# Properties predicted by machine learning for possibly hypothetical materials (not first-principles results)

ML-r2SCAN+rVV10 gives amorphous SnO2-GeO2-ZnO-SiO2 (molar ratio 66:20:10:4) (remark: a learned potential made the glass) a density of 5.9 g/cm³. ML-r2SCAN with HSE06's shift predicts that amorphous Se46Ge28S26 (remark: a learned potential made the glass; this method failed a lab check) has a predicted Tauc gap of 1.9 eV. ML-r²SCAN predicts that the La-Ni-Pt-Sn compound LaNiPtSn2 [P21/m] has a plasma frequency of 4.3 eV. ML-r²SCAN predicts that Ca2PaP3 [C2/m] (temperature: 300) has a mean lattice thermal conductivity with one isotope of each element at 300 K by the Boltzmann equation in r2SCAN of 7 W/(m K).